Estimated by a model fitted to DFT

film of copper(II) sulfide (0001) on cobalt disilicide (111) by ML-estimated r2SCAN+rVV10 → work of separation 2 J/m²